| Crystal | Symmetry | Theory | Imaginary part of the interband dielectric function at 1.25 eV |
|---|---|---|---|
| AsHfIr | Pnma | ML-r²SCAN | 21.9 |
| La3Pb4Si2 | C2/m | ML-r²SCAN | 28.2 |
| Sr2GaSnAs4Pd5 | P-4m2 | ML-r²SCAN | 22.6 |
| C₂La₂Rh₃ | P2/m | ML-r²SCAN | 24.9 |
| Ge₂MnRu₃ | P4/mmm | ML-r²SCAN | 22.6 |
| AuGa₃Mg₈Mn₃ | Pmm2 | ML-r²SCAN | 40.9 |
| AgCaInSc | Amm2 | ML-r²SCAN | 22.5 |
| Ge₃LaPd | I4mm | ML-r²SCAN | 28.1 |
| AgCu₅PdY | P4/mmm | ML-r²SCAN | 24.2 |
| Bi₂Eu | Cmcm | ML-r²SCAN+rVV10 | 26.9 |
| Ca₂NiSi₃ | P6/mmm | ML-r²SCAN | 10.9 |
| Mg2NiSn | P63/mmc | ML-r²SCAN | 19.1 |
| CaMgRhGa | Cmc21 | ML-r²SCAN | 24.6 |
| AlBa₂Pt₆Zr | R3̄m | ML-r²SCAN | 20.6 |
| Ca₆SnSr₆Zn₆ | Im3̄ | ML-r²SCAN | 23.9 |
| As₃Ca₄Y₂ | Imm2 | ML-r²SCAN | 6.7 |
| Ag₆KSe₄ | I4/mmm | ML-r²SCAN | 3.08 |
| Pt₅Ti₂V | P4/mmm | ML-r²SCAN | 33.1 |
| HfNiPd₃Pt₅Si₆ | P3m1 | ML-r²SCAN | 21.5 |
| Ag₂BaCa₁₀ | Fmmm | ML-r²SCAN | 15.3 |
| WCoNi2 | I4/mmm | ML-r²SCAN | 37.7 |
| Ga₂NiPt₆ | C2/m | ML-r²SCAN | 41.0 |
| BaCuSc₃ | Pm3̄m | ML-r²SCAN | 24.2 |
| CuFeRh₂Ta₂Zn₂ | P4̄m2 | ML-r²SCAN | 27.2 |